In place of calculations or measurements, all entries below give a machine-learned model's estimate of what the named method would yield. Some random noise has been added.

Based on ML-HSE06, the binding energy (drop in energy from two distant neutral defects to one neutral pair) for the nearest-neighbour configuration of a single N atom replacing Se and Cl occupying one Se site in monolayer WSe2 is estimated at 2.3 eV.
The ML-HSE06 value of the binding energy (cost of moving the two defects far apart, all species neutral) for a defect pair in BeO with substitutional F on the O site next to a single F interstitial is 6.35 eV.
Result for an interface holding 4.2e14 B atoms per square centimetre between Tl(0001) and FeSi-type CoSi(001) (remark: this method has passed no lab check, and failed one on pairs that react), ML-r2SCAN+rVV10 level, impurity-modified work of separation: 1.3 J/m².
The short answer is that the ML-HSE06 pairwise binding energy for a single Ru interstitial as a nearest neighbour of the O_Si substitutional defect in SiGe, ordered as zinc blende (the real alloy is random) (remark: all defects neutral) is about 2.17 eV.
This section concerns interstitial Ru at the HfGe2/Si(001) interface (remark: an idealized interface), whose solute segregation energy (energy with the dopant at its preferred interface site less that with it in the semiconductor) in ML-r2SCAN is about -2.1 eV.
The ML-HSE06 value of the cumulative binding energy for the B2N2V cluster in germanium (remark: all defects neutral) is 3.8 eV.
Entry for silicon with one Sc atom in place of a host Si atom sitting right next to a single Nb interstitial (remark: all defects neutral): ML-HSE06 binding energy = 1.9 eV.
Turning to one Cu atom in place of a host Ge atom next to one Hf atom in an interstitial position in Ge, the ML-HSE06 binding energy (energy released when two neutral defects form a neutral pair) amounts to about 2.4 eV.
The ML-r2SCAN result for the separation energy per unit area (after relaxation, impurity kept on the side that minimizes the energy) of the RuAl(110)/MoB2(10-14) (rhombohedral MoB2 structure) boundary decorated with O at 1/4 monolayer coverage (remark: not checked against measurements) is 2.22 J/m2.
We consider the first-neighbour pair formed by substitutional Se on the Ge site and substitutional In on the Si site in SiGe, ordered as zinc blende (the real alloy is random), for which the ML-HSE06 pair binding energy (neutral charge states, negative if unbound) is 2.07 eV.
For the binding energy (energy released when two neutral defects form a neutral pair) of Be substituting for Si with H at a site normally held by C as its nearest neighbour in 4H-SiC, ML-HSE06 yields 2.9 eV.
